A fitted model's guesses for possibly hypothetical materials (not calculations)

Calculations on the Ge<sub>0.875</sub>Sn<sub>0.125</sub>–Si<sub>0.59375</sub>Ge<sub>0.40625</sub> heterointerface, (001) orientation, at the in-plane lattice constant of Si with ML-HSE06 + spin-orbit coupling (remark: this method failed a lab check) yield a barrier height for electrons going from the first layer to the second layer of -0.12 eV. Calculations on YFeSeO6 in P-31c with ML-r2SCAN+U yield an effective mass (holes) of 8.3 m_0. Calculations on La<sub>9</sub>PdS<sub>8</sub> in P-1, triclinic with ML-r2SCAN+rVV10 yield a ΔE<sub>f</sub> of -2.24 eV per atom. With an ML model of a dielectric-dependent hybrid + spin-orbit coupling, we obtain for the YAl<sub>0.25</sub>In<sub>0.75</sub>O<sub>3</sub>–Ba<sub>0.5</sub>Sr<sub>0.5</sub>Hf<sub>0.75</sub>Ti<sub>0.25</sub>O<sub>3</sub> heterointerface, (001) orientation, at the in-plane lattice constant of LaAl<sub>0.5</sub>Y<sub>0.5</sub>O<sub>3</sub> (remark: this method failed a lab check) a barrier height for electrons going from the first layer to the second layer of -0.90 eV.